Neural-network predictions for known or invented materials (not calculations):

1. Cu(100) contact to 1L-Bi2Se3: ML-r²SCAN+rVV10 with HSE06 band edges (remark: this method failed a lab check) n-SBH -0.80 eV
2. P63mc ZnO(11-20) on I4/mmm Cs2HgO2(101): ML-r²SCAN+rVV10 with HSE06 band edges VBM of ZnO relative to Cs2HgO2 -0.23 eV
3. ZnGaO(BO3) (P-1): ML-r²SCAN+U hole effective mass 5.4 mₑ
4. glassy S66In16Ge4Se14: ML-r²SCAN with HSE06's shift (remark: a learned potential made the glass; this method failed a lab check) predicted Eg (Tauc) 1.90 eV
5. Sr(001) on SrO(001): ML-r²SCAN+rVV10 (remark: this method failed a lab check) work of separation 0.48 J m⁻²
6. KTa0.5Sb0.5O3/NaTaO3 on BaZr0.75Ti0.25O3(001): an ML model of a dielectric-dependent hybrid+SOC (remark: this method failed a lab check) VBM of KTa0.5Sb0.5O3 relative to NaTaO3 -0.28 eV
7. glassy 85.7GeO2-14.3B2O3 (mol%): ML-r²SCAN+rVV10 (remark: a learned potential made the glass) modulus of elasticity 39.8 GPa
8. Ga0.5In0.5P/Al0.875In0.125P heterostructure on a (001) In0.4375Ga0.5625As substrate: ML-HSE06+SOC (remark: this method failed a lab check) VBM of In0.5Ga0.5P relative to In0.125Al0.875P 0.29 eV
9. amorphous As20Ge21Sb10S49: ML-HSE (remark: a learned potential made the glass) predicted electronic gap not counting tail states 2.23 eV
10. Ga(010) on LiTaO3(10−10) (lithium niobate structure): ML-r²SCAN+rVV10 with HSE06 band edges n-SBH 1.08 eV
11. I41/a HfGeO4(001)/Pmn21 AgCd2GaS4(110): ML-r²SCAN+rVV10 with HSE06 band edges VBM of HfGeO4 relative to AgCd2GaS4 -2.49 eV
12. Y(0001) on polar orthorhombic hafnia-type ZrO2(210): ML-r²SCAN+rVV10 (remark: this method failed a lab check) work of separation 2.11 J m⁻²
13. Hf3NiPt2 (C2/c): ML-r²SCAN ħω_p 2.74 eV
14. VFeCo7RuRh6 (Pm), (111) surface: ML-r²SCAN electron work function 4.67 eV
15. amorphous Bi42In34Si14Hf10 oxide: ML-r²SCAN (remark: a learned potential made the glass) static dielectric constant 19.2
16. RuGaAl (Fdd2): ML-HSE predicted band gap 0.78 eV
17. NaCd2AlO4(0 1 0) slab (Pmn21): ML-r²SCAN surface energy γ 0.82 J m⁻²
18. P63mc BeO(10-10)/C2/m Zn2V2O7(110): ML-r²SCAN+rVV10 with HSE06 band edges VBM of BeO relative to Zn2V2O7 0.14 eV
19. Y6Lu2Be6Ge15N32 (P-1), at 300 K: ML-r²SCAN κL (isotopically pure) 4.1 W/m·K
20. Re4PdN(0001) slab (P-6m2): ML-r²SCAN surface energy γ 1.44 J m⁻²
21. InP/In0.625Al0.1875Ga0.1875As on InP(110): ML-HSE06+SOC (remark: this method failed a lab check) CBM of In0.625Al0.1875Ga0.1875As relative to InP -0.13 eV
22. NaMgPtSb(1 0 0) slab (F-43m): ML-r²SCAN+rVV10 electron work function 3.35 eV
23. BaHf2O5 (C2/m), Al on Hf's site: ML-r²SCAN with HSE06 band edges (remark: further charges may be stable) charge-state transition level (0/-) referenced to the VBM 1.07 eV
24. RhIrS3 (Pca21): ML-r²SCAN+rVV10 and HSE06 static relative permittivity 16.7